Estimates, from a fitted model

Columns: ML-estimated forbidden gap [eV]; ML-estimated bulk modulus [GPa]; ML-estimated fusion temperature [K]; ML-estimated formation enthalpy [eV/atom]; ML-estimated Debye temperature [kelvins]
Sr2MgSO6 | 6.1 125 1712 -2.8 543
BaNdO2I | 4.4 52 1921 -3.1 220
Cd3 La1 N3 | 1.0 107 1394 -0.32 319
Bi₁.₂₅Sb₀.₇₅Te₀.₉Se₂.₁ | 0.19 44.0 923 -0.24 178
Bi1 Ge1 Rb1 Se4 | 1.4 18.3 881 -0.61 154
EuH₃C₂.₄Ga₀.₆O₆ | 3.0 42.4 815 -1.6 347
Cu2 I6 Zn1 | 2.9 19.0 682 -0.47 133
Ca₀.₉Mn₀.₁F₂ | 8.5 86 1425 -4.1 489
Eu4 K6 O9 | 3.2 67 1692 -2.6 318
K6CoTe4 | 1.8 16.9 1006 -1.0 154
In3 Te6 Y1 | 0.9 27.7 1045 -0.71 166
Cd9 Se19 Sn2 Zr3 (C2/c) | 1.4 42.4 1233 -0.9 188
YbV₁.₈P₀.₂BiO₈ | 2.8 100 1597 -2.6 365
Cd₂.₄Ca₀.₆Te₂WO₁₀ | 3.8 59 1202 -1.7 272
Ga3 Ge7 Na3 S20 | 3.2 28.6 981 -0.76 260
Ga₀.₂₈Sb₁.₇₂Te₃ | 0.38 36.9 787 -0.17 170